ZnBeSe2 (P-3m1, #164), Al replacing Zn by ML-HSE06 (remark: further charges may be stable) -> transition level above valence band (+1/0) 1.73 eV
La3ZnAlS7 (P6_3, #173), Zr replacing La by ML-r2SCAN with HSE06 band edges (remark: further charges may be stable) -> transition level above valence band (+1/0) 2.30 eV